ML-r²SCAN gives Pr4Am3Sn4Sb5O26 (space group C2/c) a static k value of 19.7.